Neural-network predictions for materials that may not exist:

| Compound | Space group | Method | Permittivity at 633 nm (ε1) |
|---|---|---|---|
| Al3BeHf2 | No. 166 | ML-DFT (r2SCAN) | 6.1 |
| Rh4MgY5 | No. 123 | ML-DFT (r2SCAN) | -3.9 |
| Hg3B2S | No. 194 | ML-DFT (r2SCAN) | 2.6 |
| Pt10AgCu4CoLa2 | No. 1 | ML-DFT (r2SCAN) | -5.1 |
| Al2Mn9Hf | No. 123 | ML-DFT (r2SCAN) | 0.0 |
| BiTiPd2 | No. 194 | ML-DFT (r2SCAN) | 4.1 |
| Pt3NiLa2As4 | No. 115 | ML-DFT (r2SCAN) | 3.2 |
| Sn2Au2MgLu | No. 115 | ML-DFT (r2SCAN) | 9.1 |
| InGaPtRu | No. 216 | ML-DFT (r2SCAN) | 1.6 |
| Pt9Ag3GaZn8Y2 | No. 123 | ML-DFT (r2SCAN) | -9.7 |
| Ca2Mg4Ti6V3In19 | P1 | ML-DFT (r2SCAN) | 1.6 |
| Sc2Ir3Si | P63/mmc | ML-DFT (r2SCAN) | 2.8 |
| AuRh3Pd5Ni2Ca | No. 99 | ML-DFT (r2SCAN) | -12.4 |
| ordered Sr0.5Ca0.5Cd2 | No. 1 | ML-DFT (r2SCAN) | -10.9 |
| RuNbHf | No. 129 | ML-DFT (r2SCAN) | 5.4 |
| La2Sc4MnSi6Rh6 | No. 63 | ML-DFT (r2SCAN) | 3.7 |
| Ba4NpS5 | I4/m | ML-r2SCAN+rVV10 | 3.1 |
| Sc4Ir2P | R-3m | ML-DFT (r2SCAN) | 4.6 |
| Ni2La3P2N3 | No. 139 | ML-DFT (r2SCAN) | 7.5 |
| Ag6MgBa12 | No. 204 | ML-DFT (r2SCAN) | -5.6 |
| PtV8Nb3 | No. 160 | ML-DFT (r2SCAN) | -2.4 |
| Ba2La6Mn4Si3Ag24Sn | P4/nmm | ML-DFT (r2SCAN) | -6.1 |
| Pt3Pd2IrInZn3Zr3 | No. 123 | ML-DFT (r2SCAN) | 3.6 |
| NiRh2MgB | No. 12 | ML-DFT (r2SCAN) | -4.1 |
| Si2ScGa3 | No. 194 | ML-DFT (r2SCAN) | -15.7 |
| LaZnSn5PdPt4 | Pmm2 | ML-DFT (r2SCAN) | -1.8 |
| CaY8Se4S3 | No. 166 | ML-r2SCAN+rVV10 | -5.9 |
| Mn2ZnSe4 | No. 141 | ML-DFT (r2SCAN) | 4.3 |
| Ga2ZrHf2 | No. 127 | ML-DFT (r2SCAN) | -0.6 |
| Ir3CuLa3Ge2 | No. 189 | ML-DFT (r2SCAN) | 3.2 |
| PdCaB | No. 129 | ML-r2SCAN+rVV10 | -4.4 |
| CuPd5Hf2 | No. 81 | ML-DFT (r2SCAN) | 18.9 |